crystal  symmetry  functional  E_CB2 − E_CB1 [eV]
Ca₂AgO₂Cl  #166  ML-r2SCAN  2.2
Li₇MgSi₈O₇N₉  #14  ML-r2SCAN+rVV10  0.5
C₁₁H₁₄Cl₃CsO₆  #4  ML-r2SCAN+rVV10  0.0
Sr3Ta2Nb2O13  P-1  ML-r2SCAN  0.1